Estimated by a model fitted to DFT

PtO2(010) deposited on BaHBr(001) by ML-estimated r²SCAN+rVV10 => ideal work of separation 1 J m⁻²
Zr(10-11) deposited on Sn(110) by ML-estimated r²SCAN+rVV10 => ideal work of separation 2.8 J m⁻²
LaPt2(110) deposited on TmTl(100) by ML-estimated r²SCAN+rVV10 => ideal work of separation 3.3 J m⁻²
Mo3B2(100) deposited on cubic GeTe(111) by ML-estimated r²SCAN+rVV10 (remark: this method failed a lab check: work of separation) => ideal work of separation 2.8 J m⁻²
FeAl6(100) deposited on β-W(110) by ML-estimated r²SCAN+rVV10 => ideal work of separation 4.7 J m⁻²
MnPt(110) deposited on RbCaF3(110) by ML-estimated r²SCAN+rVV10 (remark: this method failed a lab check: work of separation) => ideal work of separation 0.9 J m⁻²
Fe3Al(111) deposited on Sb2Te2Se(0001) by ML-estimated r²SCAN+rVV10 (remark: this method failed a lab check: work of separation) => ideal work of separation 1.6 J m⁻²
WP2(010) deposited on TaP(103) by ML-estimated r²SCAN+rVV10 => ideal work of separation 1.9 J m⁻²